compound	space group	case	method	remark	result
TaTe4Ru5PtRh4	P4/mmm	-	ML-r²SCAN	-	plasma frequency ωp 3.71 eV
amorphous Si74Sc26 oxynitride with 26% N	-	-	ML-r²SCAN	a learned potential made the glass	form. energy -2.55 eV atom⁻¹
InAs0.1875P0.8125/In0.75Ga0.25As0.8125P0.1875 heterostructure grown on InP(001)	-	-	ML-HSE06+SOC	this method failed a lab check	conduction band offset Ec(second layer) − Ec(first layer) -0.25 eV
tetragonal TiAl (101) grown on orthorhombic InI (111), coincidence cell 3	-	-	ML-r2SCAN+rVV10	this method failed a lab check	work of interfacial separation 1.15 J m-2
Bi2Te3	P3m1	V(Bi) migration, ion charge: 3, path: the easiest	ML-HSE06 on a learned potential's paths	-	activation barrier for hopping 1.38 eV
orthorhombic CsO (010) grown on orthorhombic Cu3Sn (001)	-	-	ML-r2SCAN+rVV10	this method failed a lab check	work of interfacial separation 0.71 J m-2
HfZrTiNi3ZnAs4	Pm	-	ML-r²SCAN	-	incompressibility 139 GPa
Ti2Pb2N	P-3m1	-	ML-r²SCAN	-	heat of formation -0.76 eV atom⁻¹